| crystal | method | remark | electron barrier [eV] |
|---|---|---|---|
| Li/AlGaN2(000-1) interface | ML-r2SCAN with HSE06 band edges | this method failed a lab check | 1.8 |
| Be4B/ZnO(000-1) interface | ML-r2SCAN with HSE06 band edges | this method failed a lab check | -0.2 |
| HfGa3/Si(111) interface, with interfacial Mg | ML-r2SCAN with HSE06 band edges | this method failed a lab check | 0.4 |
| TiSi2/c-BN(110) interface | ML-r2SCAN with HSE06 band edges | this method failed a lab check | 2.9 |